Machine-learning estimates, not calculations

Pb (001) on top of HfSi (210) | surrogate r²SCAN+rVV10 (remark: this method has passed no lab check, and failed one on pairs that react) | separation work 1.28 J m-2
CoSn (0001) [P6/mmm]/Cu₃Au (111) [Pm3̄m] | surrogate r²SCAN+rVV10 | ideal work of separation (W_sep) 3.39 J m-2
AuSn (101̄0) [P6₃/mmc]/W (110) [Im3̄m] | surrogate r²SCAN+rVV10 | ideal work of separation (W_sep) 2.87 J m-2
I4/mcm W2B(101) on P-3m1 CaMg2Sb2(10-11) | surrogate r²SCAN+rVV10 (remark: this method failed a lab check: work of separation) | ideal work of separation (W_sep) 2.07 J m-2